A fitted model's guesses for materials that may not exist.

a-H-Si-Pd-O (19 at.% Si, 19 at.% Pd and 10 at.% O, balance H, 2.318 g/cc) by ML-r2SCAN+rVV10 (remark: a learned potential made the glass) → Young modulus 92 GPa
amorphous phosphorus tungsten lanthanum niobium oxide (W/(P+W+La+Nb) = 0.23, La/(P+W+La+Nb) = 0.2, Nb/(P+W+La+Nb) = 0.18) by ML-r2SCAN+rVV10 (remark: a learned potential made the glass) → Young modulus 45.5 GPa
amorphous Ge48As31Si21 by ML-r2SCAN+rVV10 (remark: a learned potential made the glass) → Young modulus 72 GPa
a-Te-Si-S (23 at.% Si and 18 at.% S, balance Te) by ML-r2SCAN+rVV10 (remark: a learned potential made the glass) → Young modulus 15.2 GPa
amorphous As6Ge67Te18S9 by ML-r2SCAN+rVV10 (remark: a learned potential made the glass) → Young modulus 49.5 GPa
Co-B-Zr-W metallic glass (22 at.% B, 16 at.% Zr and 9 at.% W, balance Co) by ML-DFT (r2SCAN) (remark: a learned potential made the glass; the modulus is about 15% above a fully relaxed glass's) → Young modulus 174 GPa
a-AlSiON (26.4 at.% Al, 13.6 at.% Si, 46.9 at.% O and 13.2 at.% N) by ML-r2SCAN+rVV10 (remark: a learned potential made the glass) → Young modulus 153 GPa
a-ZrSrWON (25.1 at.% Zr, 6.4 at.% Sr, 6 at.% W, 38.1 at.% O and 24.4 at.% N) by ML-r2SCAN+rVV10 (remark: a learned potential made the glass) → Young modulus 114 GPa